{"compound": "rhombohedral zinc oxide Zn2O3", "space_group": "No. 148", "method": "ML-r2SCAN", "polaron effective mass m*_p (electron) [mₑ]": 2.03}
{"compound": "tetragonal AsIn2S4", "space_group": "No. 126", "method": "ML-r²SCAN+rVV10 and r²SCAN", "integrated intensity of the strongest infrared absorption band [km/mol]": 1219}